Estimates, from a fitted model

compound | ML-estimated thermal conductivity [W/(m K)]
V4Co5O15: 3.25
As3BCa3: 2.58
EuYHfS$_{5}$: 1.29
Te$_{0.94}$S$_{0.06}$O$_{3}$: 16.0
Al$_{1.72}$Ga$_{0.28}$O$_{3}$ (R$\bar{3}$c, #167): 14.1
La$_{4}$Nd$_{2}$S$_{3}$O$_{10}$: 2.10
ScCdSeO: 2.21
Pr3GaO6: 2.52
Ba$_{0.62}$Pr$_{0.001}$F$_{2.38}$: 1.27
Ga$_{2}$Ni$_{0.95}$Mg$_{0.05}$O$_{4}$: 6.1
CoFe$_{2}$Se$_{4}$: 2.63
Rh$_{2}$Ru (Fddd, #70): 106
SbSe$_{3}$Tl$_{3}$: 0.318
AlTlGeO$_{4}$ (P2$_{1}$/c, #14): 2.07
Y$_{5}$Co$_{2}$In$_{4}$: 5.01
AgBr0.85Cl0.15: 0.55